Estimates, from a fitted model

For each compound: ML-estimated direct gap [eV]; ML-estimated bulk modulus [GPa]; ML-estimated atomic volume Ω [Å³ per atom]
Sn0.9In0.1S (Pnma), 1.27 34 24.7
AgTbSrS3, 2.83 59 23.0
Sn4PdP4, 0.97 71 22.0
CuTmBaSe3, 2.18 51 25.2
GaP0.95Bi0.05, 2.06 80 20.7
CuSi3P3, 1.33 80 18.33
Ba2BiTaF0.6O5.4, 3.58 100 16.25
Fe2Y5O12, 1.79 160 12.85
Cd0.7Zn0.3O (Fm-3m), 2.55 160 12.08
Si0.059Sn0.0142Ge0.926Pb0.0008, 0.85 74 22.7
Zn2SiSnP4, 2.21 80 20.8
Sr4GeCo2O9, 2.23 110 13.91
Ge0.99In0.01 (Fd-3m), 0.75 70 23.1
HoLiSe2, 3.55 44 23.1
Gd2SiTe5 (Pnma), 0.86 43 30.0
As0.1P0.9, 1.36 27 19.95
Ga1.81Fe0.19O3, 4.13 200 10.56
Ba4Hf13O30 (Cmce), 5.59 160 13.39
Ag2SiSe3, 1.97 47 24.0
SbNO, 3.03 28 17.89
Ge2BiSBr9, 2.89 14 32.9
Rb2Ge2Pd, 1.35 23 31.8
Cu3Al4Br13, 4.03 14 29.4
Bi2ZnO4, 2.99 57 15.52
Ta0.5Hf0.6N0.4O1.5, 2.25 230 11.41
RhSi3P3, 1.79 130 16.44
K3OBr0.5Cl0.5, 2.96 22 27.7
GeS0.1Se0.9, 1.24 36 22.8
Ag2HfBa2S5, 1.90 55 24.0
La1.5Bi0.5S3, 1.83 64 24.6
HgK2Ge2Se6 (Cc), 2.02 20 29.0
La0.5Bi1.5S3, 1.38 49 25.2